Neural-network predictions for known or invented materials.

1. MgMoTeO6 (space group P21212), N on O's site: ML-DD-RSH-CAM (remark: further charges may be stable) trap level Et − Ev (0/-1) 2.06 eV
2. Ba2TcO4 (space group I4/mmm), N_O center: ML-r2SCAN (remark: further charges may be stable) trap level Et − Ev (0/-1) 1.36 eV
3. ZnIr2S4 (space group Fd-3m), V_Zn center: ML-r²SCAN with HSE06 band edges (remark: further charges may be stable) trap level Et − Ev (0/-1) 0.39 eV
4. strontium hafnium sulfide (space group Pnma), Ti_Hf center: ML-DD-RSH-CAM (remark: further charges may be stable) trap level Et − Ev (0/-1) 1.78 eV
5. KCu2NbSe4 (space group Ama2), Se vacancy: ML-DD-RSH-CAM (remark: further charges may be stable) trap level Et − Ev (0/-1) 2.60 eV
6. YMgAlGeO6 (space group Ibca), Y_Al center: ML-r²SCAN with HSE06 band edges (remark: further charges may be stable) trap level Et − Ev (0/-1) 5.58 eV
7. Al11O15N (space group P1), C on O's site: ML-r²SCAN with HSE06 band edges (remark: further charges may be stable) trap level Et − Ev (0/-1) 2.36 eV
8. CuZn3InS5 (space group P1), Zn on In's site: ML-r²SCAN with HSE06 band edges (remark: further charges may be stable) trap level Et − Ev (0/-1) 0.23 eV
9. SnNb2O6 (space group C2/c), Mn on Sn's site: ML-r²SCAN with HSE06 band edges (remark: further charges may be stable) trap level Et − Ev (0/-1) 2.11 eV
10. Hf2ON2 (space group I4/mmm), Zn_N center: ML-PBE0 (remark: further charges may be stable) trap level Et − Ev (0/-1) 2.88 eV
11. Tl2SmP2S7 (space group C2/c), V_S center: ML-HSE06 (remark: further charges may be stable; 4f levels left out) trap level Et − Ev (0/-1) 2.60 eV
12. BaLuAgSe3 (space group Cmcm), Zr on Lu's site: ML-DD-RSH-CAM (remark: further charges may be stable) trap level Et − Ev (0/-1) 2.31 eV